Predictions of a model fitted to DFT for known or invented materials:

formula  symmetry  system  method  remark  result
Mg<sub>3</sub>Pd  Pm-3m, No. 221  interchange of one Mg atom and one Pd atom, charge: 0  ML-r²SCAN  -  formation energy of a close antisite pair 1.30 eV
Ni dissolved in Ti at 800 K  -  -  ML-r²SCAN  -  ΔG<sub>seg</sub> at grain boundaries -0.63 eV
Sn<sub>3</sub>Mg<sub>3</sub>NaP<sub>47</sub>  P1, No. 1  -  ML-HSE06  -  ε<sub>s</sub> 11.9
SnAu  Pmma  Au and Sn on each other's sites, charge: 0  ML-r²SCAN  -  formation energy of a close antisite pair 0.75 eV
WS<sub>2</sub> monolayer/In(001) interface  -  -  ML-r2SCAN+rVV10  -  W<sub>ad</sub> (unrelaxed) 0.38 J/m²
monolayer BiOCl on Pt(111)  -  -  ML-r2SCAN+rVV10 with HSE06 band edges  this method failed a lab check  Schottky barrier Φ<sub>n</sub> 0.49 eV
Bi<sub>2</sub>CuCs<sub>5</sub>  R-3m, No. 166  -  ML-r2SCAN+rVV10  -  predicted band-gap energy 0.83 eV
BiOCl monolayer/VN(100) interface  -  -  ML-r2SCAN+rVV10 with HSE06 band edges  this method failed a lab check  Schottky barrier Φ<sub>n</sub> -0.39 eV
Cs2Sr2Nb3O10  I4/mmm  -  ML-r²SCAN  -  formation enthalpy -2.97 eV/atom
Ga<sub>2</sub>HgSe<sub>4</sub>  I-4, No. 82  Se vacancy (V<sub>Se</sub>)  ML-HSE06  further charges may be stable  (0/-) acceptor level above the valence band 1.60 eV
GaS monolayer/Rh(110) interface  -  -  ML-r2SCAN+rVV10  -  W<sub>ad</sub> (unrelaxed) 1.44 J/m²
CaPt3As  P4/nmm  -  ML-r²SCAN  -  incompressibility 143 GPa
RuB<sub>2</sub> contact to O-terminated diamond(100)  -  -  ML-r²SCAN  -  specific interface energy γ<sub>i</sub> -1.28 J/m²
Ba<sub>2</sub>Sb<sub>2</sub>Se<sub>5</sub>  P-3m1, No. 164  interchange of one Ba atom and one Sb atom, charge: 0  ML-r2SCAN+rVV10  -  formation energy of a close antisite pair 0.71 eV
ZnMgSi<sub>2</sub>As<sub>4</sub>  P2<sub>1</sub>/c, No. 14  -  ML-r²SCAN  -  effective mass of electrons 0.37 mₑ
ScLuO<sub>2</sub>I<sub>2</sub>  C2/m, No. 12  native O interstitial (O<sub>i</sub>)  ML-r2SCAN with HSE06 band edges  further charges may be stable  (+/0) donor level above the valence band 0.35 eV
Au(001)/NaCl(110) interface  -  -  ML-r2SCAN+rVV10 with HSE06 band edges  -  Schottky barrier Φ<sub>n</sub> 3.35 eV
Ir(111)/YTaO<sub>4</sub>(−111) interface  -  -  ML-r2SCAN+rVV10 with HSE06 band edges  -  Schottky barrier Φ<sub>n</sub> 2.41 eV
GaHgAgS<sub>3</sub>  Cm, No. 8  (10-1)-oriented surface  ML-r2SCAN+rVV10  -  surface energy per unit area 0.47 J/m²
Mg<sub>2</sub>GeS<sub>3</sub>  Cc, No. 9  Ge antisite on the S site (Ge<sub>S</sub>)  ML-DD-RSH-CAM  further charges may be stable  (0/-) acceptor level above the valence band 1.77 eV
BeZnSe<sub>2</sub>  I-42d, No. 122  temperature: 300  ML-r2SCAN+rVV10  -  directionally averaged lattice thermal conductivity κ<sub>l</sub> at 300 K for a monoisotopic composition (Peierls–Boltzmann equation, r2SCAN) 20.3 W/m·K
La2MgCoSn  P4/mmm  -  ML-r²SCAN  -  plasma frequency ω<sub>p</sub> 3.43 eV
Be<sub>2</sub>GeSnS<sub>4</sub>  I-4, No. 82  (110)-oriented surface  ML-r²SCAN  -  surface energy per unit area 0.38 J/m²
CoSb2F8  C2/m  -  ML-r2SCAN+U  without LO-TO splitting  highest-frequency Γ mode without LO–TO splitting 555 1/cm
Ni(111)/MoSi<sub>2</sub>(101) interface  -  -  ML-r2SCAN+rVV10  this method failed a lab check  work of separation (WoS) 4.33 J/m²
I-42d AgInS2(101) on P42/mnm TiO2(100)  -  -  ML-r2SCAN+rVV10 with HSE06 band edges  -  valence band step from TiO<sub>2</sub> to AgInS<sub>2</sub> 2.20 eV
Ra2Ba2O(O2)3  Pmma  -  ML-r²SCAN  -  formation enthalpy -2.15 eV/atom
W(110) on MgTiO3(10−14) (ilmenite structure)  -  -  ML-r2SCAN+rVV10  this method failed a lab check  work of separation (WoS) 1.70 J/m²
hexagonal CaIn<sub>2</sub>P<sub>2</sub>(10-10)/cubic SrO(100) interface  -  -  ML-r2SCAN+rVV10 with HSE06 band edges  -  valence band step from SrO to CaIn<sub>2</sub>P<sub>2</sub> 3.27 eV
Zn<sub>4</sub>Zr<sub>10</sub>H<sub>2</sub>O<sub>23</sub>  P2<sub>1</sub>/c, No. 14  -  ML-r²SCAN  -  electronic dielectric constant 4.66
LiSnO<sub>5</sub>As  C2/c, No. 15  -  ML-r²SCAN  -  ε<sub>s</sub> 9.8
ZrSc<sub>2</sub>MgO<sub>6</sub>  I-4, No. 82  -  ML-r²SCAN  -  incompressibility 168 GPa